| Formula | Space group | Case | Method | Remark | Result |
|---|---|---|---|---|---|
| amorphous Al0.8Ta0.2O1.03N0.44 deposited on gallium nitride | - | - | ML-r2SCAN with hybrid band edges | a learned potential made the glass; this method failed a lab check | conduction band lineup (Al0.8Ta0.2O1.03N0.44 measured from GaN) 1.7 eV |
| CdCaS2O8 | Pnnm | - | ML-r2SCAN+rVV10 | - | estimated VBM–CBM gap 4.8 eV |
| tricalcium disilicate (Ca3Si2O7) | P2_1/c | Fe incorporated on the Ca sublattice (Fe_Ca) | an ML model of the study of a defect (r2SCAN, against HSE06's band edges) | further charges may be stable | defect formation energy (DFE) with E_F at the center of the band gap, under defect-favoring growth conditions 1.0 eV |
| ordered Mg0.5Cd0.5Se(10-11) surface | P-6 | - | ML-r2SCAN+rVV10 | - | surface energy σ 0.6 J/m^2 |
| Na(110) on C(110) (diamond structure) | - | - | ML-r2SCAN+rVV10 | this method failed a lab check | separation work 1.8 J/m^2 |
| Mg3Sr2S5(100) surface | C2/m | from the bulk band edges | ML-HSE06 | - | IP 5.5 eV |
| Al38P51Ta11 glass | - | - | ML-r2SCAN | a learned potential made the glass | mass density ρ_m 4.5 g/cm³ |
| As31S19Se50 glass | - | - | ML-r2SCAN+rVV10 | a learned potential made the glass | formation energy E_f 0.0 eV/atom |
| ReZrSi(30-32) surface | P-62m | - | ML-r2SCAN | - | surface energy σ 2.7 J/m^2 |
| BaMg2Sn2 | P21/m | - | ML-r2SCAN | - | intraband plasma frequency 2.6 eV |
| BiTlFrF5 | Cmcm | - | ML-r2SCAN | - | hole effective mass m_p* 1.7 m_e |
| BiInTe2O7 | P1 | - | ML-r2SCAN | - | CBM effective mass 1.4 m_e |